A fitted model's guesses (not simulated directly).

an ML model of a dielectric-dependent hybrid + SOC gives the sodium niobate–BiInxLu1−xO3 (x = 0.25) heterointerface, coherently strained to (001)-oriented KTaO3 (remark: this method failed a lab check) a conduction band step from the first layer to the second layer of 1.4 eV.
an ML model of a dielectric-dependent hybrid + SOC gives the silver niobate–potassium tantalate heterointerface, coherently strained to (001)-oriented CaZr0.5Ge0.5O3 (remark: this method failed a lab check) a conduction band step from the first layer to the second layer of 0.6 eV.
an ML model of a dielectric-dependent hybrid + SOC gives the LaScxY1−xO3 (x = 0.75)–barium stannate heterointerface, coherently strained to (001)-oriented BaHf0.75Sn0.25O3 (remark: this method failed a lab check) a conduction band step from the first layer to the second layer of -3.7 eV.
an ML model of a dielectric-dependent hybrid + SOC gives the β-AlGaO3–β-(AlxGa1−x)2O3 (x = 0.375) heterointerface, coherently strained to (−201)-oriented β-Al0.75Ga1.25O3 (remark: this method failed a lab check) a conduction band step from the first layer to the second layer of -0.3 eV.
an ML model of a dielectric-dependent hybrid + SOC gives the β-Al0.75In0.5Ga0.75O3–β-(AlxGa1−x)2O3 (x = 0.125) heterointerface, coherently strained to (010)-oriented β-AlIn0.25Ga0.75O3 (remark: this method failed a lab check) a conduction band step from the first layer to the second layer of 0.3 eV.
an ML model of a dielectric-dependent hybrid + SOC predicts that the β-(AlxGa1−x)2O3 (x = 0.625)–β-(AlxGa1−x)2O3 (x = 0.375) heterointerface, coherently strained to (−201)-oriented β-Ga2O3 (remark: this method failed a lab check) has a conduction band step from the first layer to the second layer of -0.5 eV.
an ML model of a dielectric-dependent hybrid + SOC predicts that the KxNa1−xTaO3 (x = 0.5)–BaxCa1−xTiO3 (x = 0.5) heterointerface, coherently strained to (001)-oriented KTaO3 (remark: this method failed a lab check) has a conduction band step from the first layer to the second layer of -0.2 eV.
an ML model of a dielectric-dependent hybrid + SOC gives the β-AlInxGa1−xO3 (x = 0.5)–β-(InxGa1−x)2O3 (x = 0.125) heterointerface, coherently strained to (001)-oriented β-AlGaO3 (remark: this method failed a lab check) a conduction band step from the first layer to the second layer of -0.2 eV.